Surrogate-model predictions

Calculations on an interstitial C atom and Te substituting for Si side by side in 4H-SiC with surrogate HSE06 yield an energy gain upon Te_Si(+2) + C_i(0) → Te_Si–C_i(+2) of -0.11 eV.

With estimated HSE06, we obtain for Si replacing a Ga atom beside Mo on the Ga site in beta-Ga2O3 (space group C2/m) (remark: shallow levels aren't counted) an energy of the +3/+2 transition below the conduction band bottom of 2.4 eV.

With ML-predicted r2SCAN, we obtain for Se_int with charge +6 in Y2O3 (bixbyite) a long-range migration barrier of 2.52 eV.

With ML-predicted HSE06, we obtain for Cd on Be's site next to Sr on Be's site in alpha-BeO (remark: shallow levels aren't counted) a -2/-4 level, VBM-referenced of 9.48 eV.

Calculations on the nearest-neighbour configuration of one Cr atom in an interstitial position and the C-on-Ge substitution in α-Ge with surrogate HSE06 yield a Fermi-level-dependent binding energy at the conduction band's bottom of 0.4 eV.

With ML-predicted r2SCAN, we obtain for interstitial S atoms in the -2 charge state in ZrO2 (tetragonal) a long-range migration barrier of 1.43 eV.

Calculations on the Ca_Ti-N_O complex in tetragonal SrTiO3 with surrogate HSE06 yield a complex binding energy for total charge +1 of 0.53 eV.

With estimated HSE06, we obtain for a vacancy left by a missing C atom adjacent to an extra Na atom between lattice sites in cubic diamond (C) (remark: shallow levels aren't counted) a 0/-1 charge-state transition energy above the VBM of 2.44 eV.

Calculations on a complex of the Cu_i defect and Na substituting for Hf at nearest-neighbour separation in m-HfO2 with ML-estimated HSE06 yield a fixed-charge binding energy (q = +1) of 1.24 eV.

Calculations on Ba_Al–V_Al pair, q = -4 in α-Al2O3 with estimated r2SCAN yield a long-range migration barrier of 2.75 eV.

With ML-HSE06, we obtain for the Re_Mg-V_O complex in MgO (space group Fm-3m) a binding energy at E_F = the valence band's top of -2.58 eV.

Calculations on an extra Be atom between lattice sites directly beside interstitial Fe in α-quartz SiO2 with ML-estimated HSE06 (remark: shallow levels aren't counted) yield a transition level above valence band (+4/+3) of 0.3 eV.

Calculations on Ta_Y–V_Y pair with charge -1 in YOF (space group R-3m) (rhombohedral) with ML-r2SCAN yield a long-range migration barrier of 3.51 eV.

Calculations on a vacant N site next to a C atom at an interstitial site in wurtzite GaN with ML-estimated HSE06 (remark: shallow levels aren't counted) yield a position of the +2/+1 level above the VBM of 1.13 eV.

Calculations on the nearest-neighbour pair of the La-on-Ga substitution and a vacancy on the Ga sublattice in zinc-blende GaP (space group F-43m) with surrogate HSE06 yield an energy gain upon La_Ga(0) + v_Ga(0) → La_Ga–v_Ga(0) of 0.83 eV.

With surrogate HSE06, we obtain for a nearest-neighbor pair of an extra, interstitial Cl atom and a Hf atom occupying an Al site in wurtzite AlN (remark: shallow levels aren't counted) a transition level below conduction band (+1/0) of 3.01 eV.

Calculations on Mg on Sn's site next to Ti on Sn's site in rutile SnO2 with ML-HSE06 yield a binding energy associated with Mg_Sn(-2) + Ti_Sn(0) → Mg_Sn–Ti_Sn(-2) of 0.27 eV.

Calculations on vanadium interstitial migration in InGaZnO4 (space group P2/m) (ordered crystalline, charge state +3) with estimated r²SCAN yield a migration barrier of 1.32 eV.

With surrogate HSE06, we obtain for Mo replacing an In atom paired with Mo at an In site in cubic In2O3 a binding energy (positive if they attract) (Mo_In(+2) + Mo_In(+2) → Mo_In–Mo_In(+4)) of -1.11 eV.

With ML-estimated HSE06, we obtain for the In_Si-N_O complex in Si2N2O (space group Cmc21) a charge-neutral pair binding energy of 0.94 eV.

With ML-predicted HSE06, we obtain for Ag on the Zn sublattice and the Zn vacancy side by side in zincite (ZnO) (remark: shallow levels aren't counted) a E(0/-1) − E_VBM of 0.87 eV.

With ML-HSE06, we obtain for the Se_As-V_As pair in zinc-blende GaAs (space group F-43m) a binding energy for E_F pinned at the valence band's top of -0.18 eV.

With ML-predicted HSE06, we obtain for one Sr atom in place of a host B atom and S occupying one N site on neighbouring sites in cubic BN (remark: shallow levels aren't counted) a +1/0 level, VBM-referenced of 1.31 eV.

Calculations on the C_Cd-Nb_Cd complex in zinc-blende CdTe (space group F-43m) with estimated HSE06 yield a Fermi-level-dependent binding energy at the conduction band's bottom of 0.36 eV.

Calculations on W_int, q = +1 in zinc-blende ZnS with ML-predicted HSE06 yield a migration energy of 0.97 eV.

Calculations on K hopping via vacancies in TiN (space group Fm-3m) (rock-salt, on N's site, paired with a vacancy of N) with ML-r2SCAN yield a long-range migration barrier of 3.41 eV.

With ML-predicted HSE06, we obtain for a complex of a single Ga atom replacing Si and Cu at an interstitial site at nearest-neighbour separation in SiGe, ordered as zinc blende (the real alloy is random) a binding energy of the pair in charge state 0 of 0.48 eV.

Calculations on the Ca_La-F_O pair in A-La2O3 with ML-estimated HSE06 (remark: shallow levels aren't counted) yield a ε(0/-2) − E_V of 5.12 eV.

Calculations on In substituting Si and migrating via a Si vacancy in fluorite-type NiSi2 with ML-estimated r2SCAN yield a rate-limiting migration barrier of 2.18 eV.

With ML-predicted HSE06, we obtain for Ag substituting for Hf next to Mg at a Hf site in Hf0.5Zr0.5O2 in hafnia's polar orthorhombic form, with Hf and Zr in alternate (001) planes a binding energy (positive if they attract) (Fermi level at the conduction band's bottom) of -0.67 eV.

With ML-predicted HSE06, we obtain for the C_Zr-V_Si complex in zircon, ZrSiO4 a pair binding energy (C_Zr(0) + v_Si(0) → C_Zr–v_Si(0)) of 1.41 eV.

Calculations on Ga on O's site next to interstitial Be in ceria (CeO2) with ML-predicted HSE06 yield a complex binding energy, Ga_O(+5) + Be_i(+2) → Ga_O–Be_i(+7) of -1.07 eV.